Estimated by a model fitted to DFT

* zinc oxide, O vacancy complexed with interstitial N (V_O–N_i): ML-HSE06 hybrid DFT pair binding energy (neutral pair from neutral constituents, isolated defects minus complex) 1.68 eV